compound	symmetry	theory	remark	result
amorphous BaO-doped TiO2 (21 mol% BaO)	-	ML-r²SCAN	a learned potential made the glass	static relative permittivity εr 24.3
BaNi4PdO9	R-3, #148	ML-r²SCAN	-	shear modulus 54 GPa